Properties predicted by machine learning for possibly hypothetical materials:

Compound, Symmetry, Method, Result
F-terminated diamond (110)–ErSi interface, -, ML-r²SCAN, interfacial energy σ -4.53 J m-2
Fr2Cs3As10Ir5Ru5, P4mm, ML-r²SCAN, compression modulus 46.1 GPa